{"compound": "CaAg₂Ir", "space_group": "Cm, No. 8", "method": "ML-r²SCAN", "Drude plasma energy ħΩ_p [eV]": 3.86}
{"compound": "Mo₂O₃Se", "space_group": "P3m1, No. 156", "method": "ML-r2SCAN+rVV10", "conduction-band effective mass [m_0]": 1.01}
{"compound": "Na(110) on ZrSiO4(101) (zircon structure)", "method": "ML-r2SCAN+rVV10 with HSE06 band edges", "n-type SBH [eV]": 1.65}
{"compound": "TaPt₂/InAlAs₂ (110) Schottky junction", "method": "ML-r2SCAN with HSE06 band edges", "remark": "this method failed a lab check", "n-type SBH [eV]": 0.53}
{"compound": "Ho7SiSe7Br2Cl2F7", "space_group": "Pmmn", "system": "(001) surface", "method": "ML-r2SCAN+D4", "remark": "4f levels left out", "ionization energy [eV]": 6.49}
{"compound": "NiSi₂ (111) [Fm3̄m] on SrF₂ (110) [Fm3̄m], lattice match 2", "method": "ML-r2SCAN+rVV10 with HSE06 band edges", "remark": "this method failed a lab check", "n-type SBH [eV]": 2.70}
{"compound": "VCrAlC", "space_group": "R3m, No. 160", "method": "ML-r²SCAN", "Drude plasma energy ħΩ_p [eV]": 2.30}
{"compound": "Mn₃Co₂Ir₃", "space_group": "P4/mmm, No. 123", "system": "(102) surface plane", "method": "ML-r²SCAN", "WF [eV]": 4.46}
{"compound": "TlGa₃Al₄I₁₆", "space_group": "P2, No. 3", "system": "(010) surface plane", "method": "ML-r2SCAN+D4", "surface energy σ [J/m2]": 0.09}
{"compound": "SrNiIn2", "space_group": "Cmcm", "method": "ML-r²SCAN", "Drude plasma energy ħΩ_p [eV]": 4.19}
{"compound": "AgInSnTe₄", "space_group": "I4̄, No. 82", "system": "neutral vacant tellurium site, Te-rich", "method": "ML-r2SCAN+rVV10", "E_form [eV]": 1.51}
{"compound": "Nb12Co13", "space_group": "I-43m", "system": "(100) surface", "method": "ML-RPBE", "RPBE Ead(CO) [eV]": -2.29}
{"compound": "LaHPo", "space_group": "P6̄m2, No. 187", "method": "ML-HSE", "estimated band gap Eg [eV]": 2.26}
{"compound": "NiKPuO₆", "space_group": "P3̄1c, No. 163", "method": "ML-r2SCAN+U", "mh [m_0]": 10.2}
{"compound": "AlMgLaZrOx glass (Al:Mg:La:Zr = 48:31:13:8)", "method": "ML-r2SCAN+rVV10", "remark": "a learned potential made the glass", "formation energy per atom [eV per atom]": -3.27}
{"compound": "TeSnGaOx glass (Te:Sn:Ga = 37:33:30)", "method": "ML-r2SCAN+rVV10", "remark": "a learned potential made the glass", "formation energy per atom [eV per atom]": -1.60}
{"compound": "Na₂Ag₄Pb₃O₉", "space_group": "P2/m, No. 10", "method": "ML-HSE", "estimated band gap Eg [eV]": 0.88}
{"compound": "Mg₃ZnPd₁₀Au₆", "space_group": "P2₁, No. 4", "method": "ML-r²SCAN", "estimated band gap Eg [eV]": 0.00}
{"compound": "FrSH·3H₂O", "space_group": "P2₁/c, No. 14", "system": "chlorine substitutional on sulfur, under the most favorable growth conditions for the defect", "method": "ML-r2SCAN+rVV10 with HSE06 band edges", "remark": "further charges may be stable", "formation energy with the Fermi level at midgap [eV]": 0.85}
{"compound": "Sc₇Ta₅Mn₃Pt₁₄Au₇", "space_group": "Cmmm, No. 65", "system": "(010) surface plane", "method": "ML-r²SCAN", "surface energy σ [J/m2]": 1.27}
{"compound": "Na₃GdI₃Cl₃", "space_group": "R3, No. 146", "method": "ML-HSE", "estimated band gap Eg [eV]": 4.40}
{"compound": "BaLa₄S₆", "space_group": "Cmcm, No. 63", "method": "ML-r2SCAN+rVV10", "compression modulus [GPa]": 64}
{"compound": "PbHfGe₂O₇", "space_group": "C2, No. 5", "system": "Pb_Ge–Ge_Pb double antisite, charge: 0", "method": "ML-r²SCAN", "swap energy ΔE_swap for two nearby atoms [eV]": 2.44}
{"compound": "CsPt4Si4", "space_group": "I422", "system": "(112) surface", "method": "ML-RPBE", "WF [eV]": 3.35}